ML estimates for possibly hypothetical materials (not first-principles results)

ML-r2SCAN+rVV10 run on Cl4F2Rb2Sn (C2/m) finished: effective mass of holes = 2.24 m_e
ML-DFT-r2SCAN run on CaO12SbTa3Ti (R3c) finished: effective mass of holes = 4.8 m_e
ML-r2SCAN+rVV10 run on Ba2SrSc4O9 (P-4m2) finished: effective mass of holes = 2.31 m_e
ML-r2SCAN+rVV10 run on Cl2F16O8Zn9 (R-3) finished: effective mass of holes = 8.1 m_e